Estimated by a model fitted to DFT

ML-estimated HSE06 hybrid DFT gives a nearest-neighbor Li_Si–Au_Si pair in 4H-silicon carbide a binding energy Eb (EF = Ev + Eg/2, energy cost of separating the pair) of 0.14 eV. estimated HSE06 hybrid DFT gives Sn on Si's site next to a vacancy of O in alpha-quartz SiO2 in P3221 a binding energy Eb (neutral pair from neutral constituents, energy cost of separating the pair) of 1.89 eV. ML-estimated HSE06 hybrid DFT predicts that a silicon vacancy next to vanadium at a substitutional site in diamond cubic silicon in Fd-3m has a binding energy Eb (vanadium_Si (q = 0) + V_Si (q = -2) ⇌ (vanadium_Si–V_Si) (q = -2), energy cost of separating the pair) of 2.07 eV. ML-HSE06 hybrid DFT predicts that a nearest-neighbor Cu_i–As_Ti pair in anatase titania in I41/amd has a binding energy Eb (As_Ti (q = +1) + Cu_i (q = +2) ⇌ (As_Ti–Cu_i) (q = +3), energy cost of separating the pair) of 0.04 eV. estimated HSE06 hybrid DFT gives interstitial C next to interstitial Li in HfZrO4 in Pc (an ordered alloy) a binding energy Eb (C_i (q = -2) + Li_i (q = +1) ⇌ (C_i–Li_i) (q = -1), energy cost of separating the pair) of 0.82 eV. surrogate HSE06 hybrid DFT gives Mg on Al's site next to interstitial O in wurtzite AlN in P63mc a binding energy Eb (Mg_Al (q = -1) + O_i (q = 0) ⇌ (Mg_Al–O_i) (q = -1), energy cost of separating the pair) of 0.4 eV. ML-predicted HSE06 hybrid DFT gives a nearest-neighbor Y_Mg–Sr_Mg pair in periclase (magnesia) a binding energy Eb (Sr_Mg (q = 0) + Y_Mg (q = 0) ⇌ (Sr_Mg–Y_Mg) (q = 0), energy cost of separating the pair) of 0.11 eV. ML-predicted HSE06 hybrid DFT predicts that a nearest-neighbor In_Hf–C_Hf pair in monoclinic hafnium dioxide in P21/c has a binding energy Eb (C_Hf (q = 0) + In_Hf (q = -1) ⇌ (C_Hf–In_Hf) (q = -1), energy cost of separating the pair) of 0.39 eV.